Cs2Li2TiO4 (P-1, no. 2), temperature: 300; ML-r²SCAN; mean lattice thermal conductivity with one isotope of each element at 300 K by the Boltzmann equation in r2SCAN 1.0 W/(m K)
Mg5Au4Sn (P4/mmm, no. 123); ML-r²SCAN; estimated band gap 0.0 eV
face-centered cubic Ru, single scandium impurity atom; ML-r²SCAN; heat of solution from its element -0.7 eV
Ta4Si (P4/mbm, no. 127); ML-r²SCAN; energy of formation -0.3 eV/atom
Ta6Nb3Fe3C2 (Imm2, no. 44); ML-r²SCAN; plasma frequency 1.9 eV
Y6GaPb2 (P-62m, no. 189); ML-r2SCAN+rVV10; bulk modulus 60 GPa
interface between Sn (100) and orthorhombic perovskite-structured NaTaO3 (001); ML-r2SCAN+rVV10 (remark: this method failed a lab check); work of separation 0.5 J/m²
Pmmn Cu3Al(001) on P-4m2 AlGaAs2(112) [zincblende (110)]; ML-r2SCAN+rVV10 (remark: this method failed a lab check); work of separation 1.4 J/m²
Cd5OS4 (I-4m2, no. 119), As_S defect, at the allowed chemical potentials that minimize its formation energy; ML-r2SCAN with HSE06 band edges (remark: further charges may be stable); formation energy with Fermi level in mid gap 1.4 eV
TiS3 monolayer in contact with VSe2; ML-r2SCAN+rVV10; unrelaxed work of separation 0.3 J/m²
bilayer SrPtSe3; ML-r2SCAN+rVV10 (remark: this method failed a lab check); work of separation 0.35 J/m²
amorphous Al48Zr38Ti14 oxide; ML-r2SCAN with HSE06's shift (remark: a learned potential made the glass; this method failed a lab check); estimated Tauc gap 4.4 eV
Gd2Y4CoBi2 (P3m1, no. 156), v_Co^0 defect, Co-rich conditions; ML-r²SCAN; defect formation energy 0.7 eV
La3PdSi3 (C2/m); ML-r²SCAN; plasma frequency 1.8 eV
MnFe3SiSn (C2); ML-GGA-PBEsol; bulk modulus 181 GPa
Ca2TiNbO6 (R3, no. 146), temperature: 300; ML-r²SCAN; mean lattice thermal conductivity with one isotope of each element at 300 K by the Boltzmann equation in r2SCAN 5 W/(m K)